Estimates, from a fitted model

Table. ML-estimated band-gap energy [electron volts].
orthorhombic SmTiCr0.1Ta0.9O6 (Pnma) 3.24
Ag2GaFeO4 2.09
Mo2.8W0.2N2O10 2.55
Zn(In15Te23)2 1.07
Sn0.72Ge0.28S 1.28
Rb1.8K0.2TeCl6 2.51
HfSn9HgN14 1.67
Si0.99Ge0.01O2 8.63
NaSn2N3 1.82
In0.9B0.1N 1.20
Sr3Bi1.02Sb0.04N0.97O0.05 0.87
tetragonal LaV2BiO8 (I4_1/amd) 2.61
PrFeAg4Se5S9 1.15
GaOsSi 0.54
Ba3Gd4ZrTe8Se3 0.98
Tl0.95Li0.05AgS 1.14
Ca0.4Sr0.6LiOF 7.21
Pb3CuNb2O9 (Pm-3m) 2.19
Sr18Mg3In3N17 1.58
AgSc0.97In0.03Te2 0.83
CoPr(SO3)3 3.77
Tb2S2.38Se0.62 2.37
ZnS0.59Se0.41 3.06
Ba0.22Sr0.78YCuSe3 2.02
Sb0.2Bi0.8SI 1.62
Li0.5In0.875GePb0.875S4 2.15
Cs12Si4.8Sn3.2GeO4 1.12
Zn2Mn2Te5Hg 1.37
RbV2I3O13 2.25
In1.95Bi0.05O3 3.51
Bi12Ge0.7Si0.3O20 3.24
PbW0.22Mo0.78O4 3.44